Estimated by a model fitted to DFT

{"formula": "Cu(001) deposited on ReB₂(112̄0) (rhenium diboride structure)", "xc": "ML-estimated r2SCAN+rVV10", "remark": "this method has passed no lab check, and failed one on pairs that react", "reversible work per unit area to separate the interface into two free surfaces [J m-2]": 3.95}
{"formula": "Cmcm FeAl6(111) on Fm-3m Rb2O(110)", "xc": "ML-estimated r2SCAN+rVV10", "remark": "this method failed a lab check: work of separation", "work per unit area to separate the interface into two free surfaces [J m-2]": 1.6}